Task: estimate the ML-r2SCAN with hybrid band edges result for the Dy$_{2}$Si$_{2}$O$_{7}$/4H-SiC interface (remark: a learned potential made the glass; this method failed a lab check; 4f levels left out).
Answer: conduction-edge offset (barrier for electrons) 1.58 eV

Q: What does ML-r2SCAN with hybrid band edges give for the Dy$_{0.6}$Al$_{0.4}$O$_{1.5}$/4H-SiC interface (remark: a learned potential made the glass; this method failed a lab check; 4f levels left out)?
A: The conduction-edge offset (barrier for electrons) is 0.51 eV.